Task: estimate the ML-DFT-r2SCAN result for a (001)-oriented surface of magnesium aluminum molybdenum selenide (MgAlMoSe4) [P-4m2].
Answer: ionization energy 5.1 eV

Task: estimate the ML-r2SCAN+rVV10 result for a (010)-oriented surface of AgBe8Li7SbP7 [P2_12_12_1].
Answer: ionization energy 3.9 eV

Q: What does ML-r2SCAN+rVV10 give for the (001) surface of Cs4NaVWO4F8 [P21/m]?
A: The ionization energy is 5.7 eV.

Task: estimate the ML-DFT-PBEsol result for a (001)-oriented surface of calcium gadolinium telluride (CaGd2Te4) [Pnma].
Answer: ionization energy 5.4 eV